formula & method & remark & work of adhesion (at most twice the metal's surface energy) [J/m²] \\
\hline
Rh(111) on top of TiB(210) & ML-r²SCAN+rVV10 & this method failed a lab check & 5.3 \\
Pt$_{3}$Sn(111) on top of ZrN(110) & ML-r²SCAN+rVV10 & this method failed a lab check & 3.32 \\